Estimates for ideal, clean interfaces

Compound  Functional  Remark  Work of separation [J/m²]
F-43m AlAs(110) on Cmce BaB2Se6(001)  ML-estimated r²SCAN+rVV10  -  0.27
cubic CaF2(110) on an orthorhombic LaCrO3(100) substrate  ML-estimated r²SCAN+rVV10  -  1.23
hexagonal AuSn(10-11) on a monoclinic InTaO4(11-1) substrate  ML-estimated r²SCAN+rVV10  this method failed a lab check: work of separation  0.77
P63/mmc Er(10-10) on P-3m1 SrMg2Sb2(10-11)  ML-estimated r²SCAN+rVV10  this method failed a lab check: work of separation  1.31
hexagonal ThNi2(0001) on an orthorhombic PdSi(011) substrate  ML-estimated r²SCAN+rVV10  -  3.67
P63mc MgTe(11-20) on F-43m GaP(110)  ML-estimated r²SCAN+rVV10  -  0.45
cubic ZrIr3(111) on an orthorhombic SrCaSi(001) substrate  ML-estimated r²SCAN+rVV10  this method failed a lab check: work of separation  2.61
tetragonal TaAs(001) on a rhombohedral InBO3(10-11) substrate  ML-estimated r²SCAN+rVV10  this method failed a lab check: work of separation  2.23
hexagonal Pd2Si(10-10) on a tetragonal TaTe4(100) substrate  ML-estimated r²SCAN+rVV10  -  1.26
hexagonal Ti(10-11) on a tetragonal NbIr(110) substrate  ML-estimated r²SCAN+rVV10  -  5.43
cubic HoHg(110) on a cubic ZrB12(100) substrate  ML-estimated r²SCAN+rVV10  -  3.13
cubic Sc3InN(110) on a cubic Cu3NbS4(110) substrate  ML-estimated r²SCAN+rVV10  this method failed a lab check: work of separation  1.93
tetragonal Zr2Si(001) on a cubic NbRh3(110) substrate  ML-estimated r²SCAN+rVV10  -  4.95
cubic LiGa(111) on a tetragonal ZrS(001) substrate  ML-estimated r²SCAN+rVV10  -  0.66
cubic LaRh2(100) on a cubic ZnS(100) substrate  ML-estimated r²SCAN+rVV10  this method failed a lab check: work of separation  2.49
W(110) [Im-3m] on a monoclinic In2Si2O7(010) substrate  ML-estimated r²SCAN+rVV10  this method failed a lab check: work of separation  2.33
Ir(111)/MoN(10−10) interface  ML-estimated r²SCAN+rVV10  this method has passed no lab check, and failed one on pairs that react  3.05
orthorhombic MoGe2(101) on a tetragonal Zr3Si(100) substrate  ML-estimated r²SCAN+rVV10  -  3.69
tetragonal TaP(001) on a W(110) [Im-3m] substrate  ML-estimated r²SCAN+rVV10  -  5.76
hexagonal Os(10-11) on a tetragonal Hf3Ge2(110) substrate  ML-estimated r²SCAN+rVV10  -  5.72
orthorhombic Ta5B6(010) on a cubic ScAuSn(100) substrate  ML-estimated r²SCAN+rVV10  this method failed a lab check: work of separation  3.04
orthorhombic Ca2SiO4(100) on a cubic AgBr(110) substrate  ML-estimated r²SCAN+rVV10  -  0.74
I4/mcm Zr2Ni(211) on Im-3m W(110)  ML-estimated r²SCAN+rVV10  -  5
hexagonal Ti3AlC2(0001) on a tetragonal BiOF(001) substrate  ML-estimated r²SCAN+rVV10  this method failed a lab check: work of separation  2.79